Output of a DFT surrogate for materials that may not exist (not calculations)

Compound & Symmetry & System & Theory & Remark & Result \\
\hline
As4 Cd1 Ga4 S1 & R3m, no. 160 & Br replacing S (BrS) & ML-HSE & further charges may be stable & transition level above valence band (0/-1) 1.4 eV \\
gold & - & isolated Ba impurity & ML-r²SCAN & - & heat of solution from its element -0.3 eV \\